Approximate values from a learned model.

We ran ML-r²SCANh on LuTi8Nb8Sb7O48 (P1, triclinic) and found that its optical dielectric constant is 5.25.